Provenance: each value below was estimated by a machine-learned model emulating the named method, and none was calculated or measured. Some random noise has been added.

We report the ML-estimated r2SCAN interfacial work of separation for the Ag(001)/Ta2B(101) (CuAl2 structure) junction incorporating Cl impurities at 1.4e15 cm⁻² (remark: not checked against measurements) as 1.11 J/m2.
Going by ML-estimated r2SCAN, the work of separation after relaxation for Cu(111)/LaScO3(100) (orthorhombic perovskite structure) with H at a coverage of 0.29 ML between film and substrate (remark: not checked against measurements) should be about 0.8 J/m2.
Going by ML-estimated r2SCAN+rVV10, the film-substrate work of separation (including relaxation, with the impurity remaining on the surface where it is more stable) for Au(001)/IrO2(100) (rutile structure) with Al at a dose of 9.4e14 cm^-2 between film and substrate (remark: this method has passed no lab check, and failed one on pairs that react) should be 2.72 J/m2.
In ML-estimated r2SCAN+rVV10, the relaxed film-substrate work of separation associated with the interface between Rh(111) and WO3(010) (monoclinic tungsten trioxide structure) containing an amount of Mg equivalent to 0.53 ML (remark: this method failed a lab check: a work of adhesion's change between two substrates) is 2.1 J/m².
Turning to the Cd(0001)/B-ended NbB2(0001) (aluminium diboride structure) interface with S impurities at 5.2e14 cm⁻² (remark: this method has passed no lab check, and failed one on pairs that react), the ML-estimated r2SCAN+rVV10 work of adhesion (energy per area to part the interface into relaxed surfaces, leaving the impurity where the energy is lower) amounts to 0.81 J/m².
Estimated relaxed work of adhesion for the Cr(110)/N-ended Ti3AlN(001) (antiperovskite structure) junction incorporating H at an areal density of 6.9 nm^-2 (remark: this method has passed no lab check, and failed one on pairs that react) (ML-estimated r2SCAN+rVV10): 2.6 J/m².
As for Tl(0001) deposited over H at a dose of 9.3e14 cm^-2 on SnO2-ended cubic perovskite-type BaSnO3(001) (remark: this method failed a lab check: a work of adhesion's change between two substrates), the relaxed work of separation (impurity left on the energetically preferred surface) with ML-estimated r2SCAN+rVV10 comes out at 0.6 J/m2.
